Surrogate-model predictions for materials that may not exist (not simulated directly).

formula & space group & system & theory & remark & result \\
\hline
Li$_{4}$Al$_{4}$SnSe$_{3}$S$_{6}$ & C2, No. 5 & Mn incorporated on the Li sublattice, under the most favorable growth conditions for the defect & ML-r²SCAN with HSE06 band edges & further charges may be stable & defect formation energy at the valence band maximum (q = +2) -1.38 eV \\
SmNb$_{4}$SbIr$_{3}$Pt$_{2}$ & P-3m1, No. 164 & - & ML-r²SCAN & - & minimum Drude plasma frequency over polarization directions 1.95 eV \\
TiPd$_{3}$Ag & C2/c, No. 15 & - & ML-r²SCAN & - & interband ε$_{2}$ at 1.5 eV 33.6 \\
TaNb$_{2}$Cr$_{3}$Ga$_{8}$W$_{6}$ & P6$_{3}$/mmc, No. 194 & - & ML-r²SCAN & - & stiffness matrix element C$_{33}$ 328 GPa \\
Sn$_{7}$Se$_{12}$ & P-1, No. 2 & - & ML-r²SCAN & - & Debye characteristic temperature 183 K \\
PtV3 & Pm-3m & - & ML-r²SCAN & - & vibrational free energy F$_{vib}$ at T = 50 K 35.7 meV per atom \\
MgBeTeSe & R3m, No. 160 & - & ML-r²SCAN+rVV10 and r²SCAN & - & (k_t²)_max 0.40 % \\
Cs2HgAlBr5 & I4mm & - & ML-r²SCAN with spin–orbit coupling & - & SOC-induced valence-band spin splitting 10.64 meV \\
hexagonal SiPdZn₄ & P6/mmm, hexagonal & - & ML-r²SCAN & - & density 7.48 g/cm³ \\
Hf$_{2}$Cu$_{3}$InAl$_{4}$ & P-4m2, No. 115 & - & ML-r²SCAN & - & interband ε$_{2}$ at 5 eV 10.3 \\
ScAsSi$_{2}$ & P-1, No. 2 & - & ML-r²SCAN & - & vibrational free energy F$_{vib}$ at T = 600 K -102 meV per atom \\
Mg3Zn2Mn18 & Fd-3m & neutral Zn vacancy, Zn-rich & ML-r²SCAN & - & change in total magnetic moment 0.38 μB \\
Ca$_{2}$V$_{3}$O$_{8}$(OH) & P2$_{1}$/m, No. 11 & - & ML-r²SCAN+U shifted to the HSE06 gap & - & refractive index in the long-wavelength limit 1.99 \\
Ba$_{2}$CaCu$_{9}$ & R-3m, No. 166 & - & ML-r²SCAN & - & ω$_{p}$,max 3.76 eV \\
HgZnS$_{2}$ & P-4m2, No. 115 & Sm incorporated on the Hg sublattice, under the most favorable growth conditions for the defect & ML-r²SCAN+rVV10 with HSE06 band edges & further charges may be stable & defect formation energy at the valence band maximum (q = +1) 0.23 eV \\
Pd$_{9}$Al$_{2}$Ge & P4/mmm, No. 123 & - & ML-r²SCAN & - & C$_{abs}$/V of a small sphere in water (400–700 nm) 12.4 μm²/μm³ \\